Q: What does ML-r²SCAN+rVV10 give for amorphous Ga oxynitride with 77% N (remark: a learned potential made the glass)?
A: The density ρ is 5.42 g/cm^3.

Q: What does ML-r²SCAN+rVV10 give for scheelite-type HfGeO4?
A: The CBM effective mass is 0.95 m₀.